Estimated by a model fitted to DFT

formula  functional  remark  work of separation [J/m²]
α-MoGe₂(001)/monoclinic Cu₂GeSe₃(010)  ML-r2SCAN+rVV10  this method failed a lab check: work of separation  1.94
F-43m LuNiSb(110) on P212121 BaGeO3(001)  ML-r2SCAN+rVV10  -  0.97
rhombohedral MgTiO₃(0001)/rhombohedral BaSnF₆(112̄0)  ML-r2SCAN+rVV10  -  0.58
cubic LaSb(100)/orthorhombic MgSiN₂(100)  ML-r2SCAN+rVV10  this method failed a lab check: work of separation  1.1
Pnma SrCaSi(001) on Cmcm BaCu4S3(010)  ML-r2SCAN+rVV10  -  0.93
P21/m HfTe3(001) on I-42m Cu2WS4(001)  ML-r2SCAN+rVV10  this method failed a lab check: work of separation  0.29
Ag(001) coating on N-terminated TaN(112̄1) (ε-TaN structure)  ML-r2SCAN+rVV10  this method has passed no lab check, and failed one on pairs that react  1.68
Pm-3m MgAu(110) on P63/mmc Ti(10-10)  ML-r2SCAN+rVV10  -  2.83
cubic LaH₂(111)/orthorhombic SrZnO₂(001)  ML-r2SCAN+rVV10  this method failed a lab check: work of separation  1.49
cubic Nb₃Al₂C(110)/monoclinic NbSe₃(001)  ML-r2SCAN+rVV10  -  2.18
Pnma ScAlO3(110) on P-3c1 Mg4Nb2O9(0001)  ML-r2SCAN+rVV10  -  1.75
cubic InP(110)/monoclinic TiS₃(101̄)  ML-r2SCAN+rVV10  -  0.49
fcc Au(100)/trigonal AgScSe₂(0001)  ML-r2SCAN+rVV10  this method failed a lab check: work of separation  1.44
fcc Cu(100)/cubic LaMg(100)  ML-r2SCAN+rVV10  -  2.3
cubic MgAu(110)/orthorhombic ZrGe₂(010)  ML-r2SCAN+rVV10  -  2.03
Cmmm Nb5B6(010) on P4/nmm ZrS(001)  ML-r2SCAN+rVV10  -  2.55
hexagonal YGa₂(0001)/TiO₂(101) [I4₁/amd]  ML-r2SCAN+rVV10  this method failed a lab check: work of separation  2.51
C2/c ZrMo2O8(20-1) on R-3m NaTmS2(0001)  ML-r2SCAN+rVV10  -  0.6
I4/mcm TiSb2(101) on I4/mmm Pt2Si(101)  ML-r2SCAN+rVV10  -  2.14
orthorhombic CoGe₂(110)/α-SrBr₂(001)  ML-r2SCAN+rVV10  this method failed a lab check: work of separation  0.56
P213 CoSi(111) on I4/mcm CuAl2(110)  ML-r2SCAN+rVV10  -  3.54
I4/mcm Ta5Si3(101) on R-3c IrF3(01-12)  ML-r2SCAN+rVV10  this method failed a lab check: work of separation  3.32
half-Heusler ZrCoBi(110)/orthorhombic TlF(100)  ML-r2SCAN+rVV10  -  0.48
Fd-3m Fe3O4(100) on I4/mcm TlInSe2(211)  ML-r2SCAN+rVV10  this method failed a lab check: work of separation  0.63
C15 MgCu₂(111)/antiperovskite Ti₃InN(111)  ML-r2SCAN+rVV10  -  3.41
P63/mmc PtSb(10-10) on Pm-3m KZnF3(100)  ML-r2SCAN+rVV10  this method failed a lab check: work of separation  0.37
Fm-3m Li2Te(111) on Pnma La2TiO5(001)  ML-r2SCAN+rVV10  -  1.05
P-3m1 ZrTe2(0001) on P-6m2 TaN(10-10)  ML-r2SCAN+rVV10  -  0.41
hexagonal Ti₂InN(101̄0)/hexagonal TiB₂(101̄1)  ML-r2SCAN+rVV10  -  2.02
cubic HoTl(100)/body-centered tetragonal In(001)  ML-r2SCAN+rVV10  -  2.08
cubic V₃Sb(110)/cubic Nb₃Al₂C(100)  ML-r2SCAN+rVV10  -  5.29
orthorhombic ZrPtGe(001)/hexagonal Tm(0001)  ML-r2SCAN+rVV10  -  3.71